Machine-learning estimates, not calculations

alpha-Al2O3, As occupying one O site and C occupying one O site on neighbouring sites
functional: ML-predicted HSE06
remark: shallow levels aren't counted
ε(+8/+7) measured down from the conduction band edge: 8.04 eV